Estimated by a model fitted to DFT

When Zr incorporated on the Al sublattice adjacent to the N interstitial in theta-Al2O3 is calculated with ML-estimated HSE06, the binding energy Eb for n-type limit, EF = Ec (positive means attraction) is 0.42 eV.
When the Be interstitial adjacent to the Mn interstitial in 4H-SiC is calculated with ML-HSE06 (remark: shallow levels aren't counted), the (3+/2+) level relative to the valence band maximum is 0.89 eV.
We ran ML-estimated HSE06 on Sc incorporated on the Be sublattice adjacent to Ta incorporated on the Be sublattice in wurtzite BeO (P6_3mc) and found that its binding energy Eb for Sc_Be⁻ + Ta_Be⁻ -> (Sc_Be–Ta_Be)²⁻ (positive means attraction) is 1.74 eV.
When Br hopping between interstitial positions in CaF2 (Fm-3m) (fluorite-type, q = -1) is calculated with estimated r2SCAN, the migration barrier is 0.88 eV.